Rough figures, taken from calculations and perturbed at random.

Entry for Cl_i at the Si/Si0.75Ge0.25(001) heterointerface (areal density 1.66 × 10¹⁴ cm⁻²) (remark: the alloy is an ordered stand-in): approximate DFT (r2SCAN) segregation energy from bulk Si = 0.02 eV.
For O_i at the Ge/Si0.25Ge0.75(001) heterointerface (areal density 0.79 × 10¹⁴ cm⁻²) (remark: the alloy is an ordered stand-in), the segregation energy from bulk Ge expected from approximate DFT (r2SCAN) is about -1.89 eV.
The value we adopt for the approximate hybrid DFT (HSE06) ΔE_seg (Al0.5Ga0.5As bulk → interface) of substitutional Si on the Al or Ga site at the Al0.5Ga0.5As/GaAs(001) heterointerface (areal density 1.56 × 10¹⁴ cm⁻²) is -0.03 eV.
With exchange and correlation described by approximate hybrid DFT (HSE06), the ΔE_seg (In0.25Ga0.75As bulk → interface) for an interstitial hydrogen atom at the interface of In0.25Ga0.75As grown on (001)-oriented GaAs (areal density 1.56 × 10¹⁴ cm⁻²) is 0.07 eV.
The ΔE_seg (In0.25Ga0.75N bulk → interface) that approximate DFT (r2SCAN) assigns to substitutional Fe on the Ga or In site at the In0.25Ga0.75N/GaN(0001) heterointerface (areal density 2.85 × 10¹⁴ cm⁻²) (remark: a nearly equal site gives another shift) is 0.09 eV.
When Mg_Ge or Mg_Si at the Si0.75Ge0.25/Si(001) interface (areal density 1.69 × 10¹⁴ cm⁻²) (remark: the alloy is an ordered stand-in) is treated with approximate DFT (r2SCAN), the segregation energy from bulk Si is -0.3 eV.
Q: What is the approximate DFT (r2SCAN) ΔE_seg (GaAs bulk → interface) for Sb in place of As at the interface of Al0.25Ga0.75As on GaAs(001) (1.56×10¹⁴ per cm²)? A: about -0.08 eV.
In approximate DFT (r2SCAN), the ΔE_seg (In0.5Al0.5As bulk → interface) associated with substitutional Be on the Al or In site at the In0.5Al0.5As/InP(001) heterointerface (areal density 0.72 × 10¹⁴ cm⁻²) is -0.07 eV.
If you need the ΔE_seg (Si0.75Ge0.25 bulk → interface) for substitutional In on Ge or Si sites at the Si/Si0.75Ge0.25(001) heterointerface (areal density 0.83 × 10¹⁴ cm⁻²) (remark: the alloy is an ordered stand-in), approximate DFT (r2SCAN) gives about 0.0 eV.
Note on Ge on (001)-oriented Si0.25Ge0.75 with Bi occupying Ge or Si lattice sites at the interface (areal density 1.59 × 10¹⁴ cm⁻²) (remark: the alloy is an ordered stand-in): ΔE_seg (Si0.25Ge0.75 bulk → interface) with approximate hybrid DFT (HSE06) is about -0.05 eV.
The segregation energy from bulk Ge that approximate hybrid DFT (HSE06) assigns to the Ge/Si(111) heterojunction with F incorporated interstitially at the interface (areal density 1.95 × 10¹⁴ cm⁻²) (remark: another sort of site lies lower) is 0.03 eV.
Evaluating the ΔE_seg (GaN bulk → interface) for As replacing N at the interface between Al0.25Ga0.75N and the GaN(0001) substrate (areal density 2.85 × 10¹⁴ cm⁻²) with approximate hybrid DFT (HSE06) gives about 0.03 eV.
